Predictions of a model fitted to DFT for known or invented materials

| Formula | Symmetry | Functional | Remark | Result |
|---|---|---|---|---|
| Fd-3m ScNi2(111) on I4mm BaSrTi2O6(100) [perovskite (110)] | - | ML-r²SCAN+rVV10 with HSE06 band edges | this method failed a lab check | barrier height Φ_Bn 0.06 eV |
| hexagonal Al2ZnSiIr4 | P-62m, no. 189 | ML-DFT-PBEsol | - | G-modulus 90 GPa |
| RbIBrF | R3m | ML-r²SCAN+rVV10 | - | formation enthalpy -1.50 eV/atom |
| NdTe(100) [Fm-3m] on a BAsO4(100) [I-4] substrate | - | ML-r²SCAN+rVV10 | this method failed a lab check | separation work 1.67 J/m2 |
| orthorhombic barium zirconium oxide (BaZr2O5) | Cmmm, no. 65 | ML-hybrid DFT (HSE06) | - | predicted band-gap energy 4.53 eV |
| Y3Rh2Ge | Pnma | ML-DFT (r2SCAN) | - | predicted band-gap energy 0.00 eV |
| Li16K4GeTe12 | I23 | ML-hybrid DFT (HSE06) | - | ε_∞ 4.84 |
| CaAs2TeN6 | P21/c | ML-DFT (r2SCAN) | - | predicted band-gap energy 2.20 eV |